Machine-learning estimates, not calculations

According to surrogate HSE06 hybrid DFT, O on In's site next to Sb on Ga's site in InGaZnO4 (P2/m) (an ordered alloy) has an association energy for (O$_{\mathrm{In}}$–Sb$_{\mathrm{Ga}}$)$^{3+}$ formed from O$_{\mathrm{In}}^{+}$ + Sb$_{\mathrm{Ga}}^{2+}$ (energy cost of separating the pair) of -0.21 eV.

At the ML-estimated HSE06 hybrid DFT level, a defect pair of a N substitutional on O and a C substitutional on O in A-type La$_{2}$O$_{3}$ shows an association energy for (C$_{\mathrm{O}}$–N$_{\mathrm{O}}$)$^{+}$ formed from C$_{\mathrm{O}}^{2+}$ + N$_{\mathrm{O}}^{-}$ (energy cost of separating the pair) of 2.04 eV.